Machine-learning estimates, not calculations

Q: What does ML-DFT-HSE06 give for a complex of Mg incorporated on the Ga sublattice and Y incorporated on the Ga sublattice in wurtzite GaN (space group P63mc)?
A: The binding energy (positive if they attract) (between neutral defects) is 0.08 eV.

Q: What does ML-estimated DFT-HSE06 give for a complex of Re incorporated on the Hf sublattice and Sc incorporated on the Hf sublattice in monoclinic HfO2 (space group P21/c)?
A: The binding energy (positive if they attract) (Re_Hf(+3) + Sc_Hf(-1) → Re_Hf–Sc_Hf(+2)) is 0.76 eV.

Task: estimate the ML-DFT-HSE06 result for interstitial Fe next to interstitial H in θ-Al2O3 (space group C2/m).
Answer: binding energy (positive if they attract) (between neutral defects) 2.39 eV